Approximate values: calculated results with some random noise added.

Property: Ec(SnS₂) - Ec(MoSeS); system: a vertical SnS₂/MoSeS heterostructure of monolayers; approximate r2SCAN+rVV10 with HSE06 band edges value: -0.5 eV.
The short answer is that the approximate r2SCAN+rVV10 with HSE06 band edges Ec(CF) - Ec(GaSe) for a vertical CF/GaSe heterostructure of monolayers is -0.22 eV.
Method: approximate r2SCAN+rVV10 with HSE06 band edges; property: Ec(HfSeS) - Ec(Mo₀.₇₅W₀.₂₅S₂); structure: a vertical HfSeS/Mo₀.₇₅W₀.₂₅S₂ heterostructure of monolayers; value: about -0.39 eV.
Property: Ec(PtSeS) - Ec(PdSe₂); system: PtSeS on PdSe2; approximate r2SCAN+rVV10 with HSE06 band edges value: -0.55 eV.
As for a vertical MoTeS/HfSeS heterostructure of monolayers, the Ec(MoTeS) - Ec(HfSeS) with approximate r2SCAN+rVV10 with HSE06 band edges comes out at about 0.16 eV.
What does approximate r2SCAN+rVV10 with HSE06 band edges give for the Ec(LaOBr) - Ec(In₂Se₃-oct) of a vertical LaOBr/In2Se3-oct heterostructure of monolayers? 2.9 eV.
Estimated Ec(PbO) - Ec(ZnPS₃) for a vertical PbO/ZnPS₃ heterostructure of monolayers (approximate r2SCAN+rVV10 with HSE06 band edges): 1.24 eV.
